Estimated by a model fitted to DFT

| compound | method | remark | work per unit area to separate the interface into two free surfaces [J/m^2] |
|---|---|---|---|
| orthorhombic MoP₂(010) deposited on bcc V(110) | surrogate r²SCAN+rVV10 | - | 3.96 |
| Pm-3n W(110) on I41md NbAs(001) | surrogate r²SCAN+rVV10 | - | 4.96 |
| cubic ZnSe(110) deposited on orthorhombic SiS₂(100) | surrogate r²SCAN+rVV10 | - | 0.16 |
| cubic Pd₃Sn(110) deposited on antifluorite Na₂Te(110) | surrogate r²SCAN+rVV10 | this method failed a lab check: work of separation | 1.22 |